Surrogate-model predictions

Calculations on P-3m1 MgBe2N2(10-11) on Pmc21 InGaN2(100) [wurtzite (11-20)] with ML-r2SCAN+rVV10 yield an interfacial work of separation of 1.23 J/m^2.
With ML-r2SCAN+rVV10, we obtain for tetragonal Ta$_{2}$B(001)/tetragonal InGaAs$_{2}$(100) [zincblende (110)] (remark: this method failed a lab check: work of separation) an interfacial work of separation of 2.67 J/m^2.
With ML-r2SCAN+rVV10, we obtain for tetragonal TiAl(110)/antiperovskite Ti$_{3}$AlC(110) an interfacial work of separation of 3.66 J/m^2.
With ML-r2SCAN+rVV10, we obtain for tetragonal TiAl$_{3}$(112)/trigonal GeO$_{2}$(10$\bar{1}$0) (remark: this method failed a lab check: work of separation) an interfacial work of separation of 3.08 J/m^2.
With ML-r2SCAN+rVV10, we obtain for Pnma IrGe(001) on I4/mmm Ba2SnO4(001) (remark: this method failed a lab check: work of separation) an interfacial work of separation of 0.92 J/m^2.
With ML-r2SCAN+rVV10, we obtain for trigonal HfTe$_{2}$(0001)/orthorhombic Pt$_{2}$Ge$_{3}$(001) an interfacial work of separation of 0.57 J/m^2.
Calculations on orthorhombic BaZnOS(010)/SnSe(010) [Cmcm] with ML-r2SCAN+rVV10 yield an interfacial work of separation of 0.37 J/m^2.
Calculations on Sr(111) bonded to LaInO$_{3}$(001) with ML-r2SCAN+rVV10 (remark: this method failed a lab check: a work of adhesion's change between two substrates) yield an interfacial work of separation of 2.33 J/m^2.
With ML-r2SCAN+rVV10, we obtain for orthorhombic Cu$_{2}$GeTe$_{3}$(010)/hexagonal Nb$_{2}$GaC(0001) an interfacial work of separation of 2.86 J/m^2.
With ML-r2SCAN+rVV10, we obtain for Pm-3m HoTl(110) on Cmce Ga(001) an interfacial work of separation of 1.9 J/m^2.
With ML-r2SCAN+rVV10, we obtain for cubic Rb$_{2}$Se(111)/tetragonal Sr$_{4}$As$_{2}$O(001) an interfacial work of separation of 0.48 J/m^2.
With ML-r2SCAN+rVV10, we obtain for trigonal TiSe$_{2}$(0001)/orthorhombic TcP$_{3}$(100) (remark: this method failed a lab check: work of separation) an interfacial work of separation of 0.44 J/m^2.